Estimated by a model fitted to DFT

compound	theory	remark	work of separation [J/m2]
CaF2-type NiSi2(110)/hexagonal Nd(0001)	surrogate r²SCAN+rVV10	-	2.86
hexagonal TaB2(10-11)/WC-type ZrTe(10-11)	surrogate r²SCAN+rVV10	-	2.44
palmierite-type Ba3P2O8(0001)/tetragonal PrOI(001)	surrogate r²SCAN+rVV10	-	0.21
P4/mmm TiAl(101) on P21/c MoO2(10-1)	surrogate r²SCAN+rVV10	-	3.73
cubic Mo3Ge(111)/tetragonal FePt(101)	surrogate r²SCAN+rVV10	-	3.73
C49 HfGe2(021)/double perovskite Ca3WO6(010)	surrogate r²SCAN+rVV10	this method failed a lab check: work of separation	1.03
rhombohedral Tl2O(0001)/monoclinic MgV2O6(001)	surrogate r²SCAN+rVV10	-	0.29
tetragonal AlInAs2(112) [zincblende (110)]/mullite-type Bi2Al4O9(100)	surrogate r²SCAN+rVV10	-	0.77
C2/m NbAs2(001) on Pmmn Cu3Al(100)	surrogate r²SCAN+rVV10	-	2.79
I4/mmm K2UO4(001) on Pnma CaSc2O4(001)	surrogate r²SCAN+rVV10	-	0.56
cubic ScN(100)/orthorhombic Cu2ZnSiS4(110)	surrogate r²SCAN+rVV10	-	0.56
hexagonal MoN(10-10)/trigonal BaMg2Sb2(0001)	surrogate r²SCAN+rVV10	this method failed a lab check: work of separation	1.29
Pm-3m TbZn(111) on Pnnm RuP2(101)	surrogate r²SCAN+rVV10	this method failed a lab check: work of separation	3.28
hexagonal Ti(0001)/tetragonal HfSiS(001)	surrogate r²SCAN+rVV10	-	2.84
cubic RuS2(100)/α-B6O(10-11)	surrogate r²SCAN+rVV10	-	1.95
Pm-3n Mo3Ge(111) on P63/mmc InGaO3(0001)	surrogate r²SCAN+rVV10	this method failed a lab check: work of separation	2.66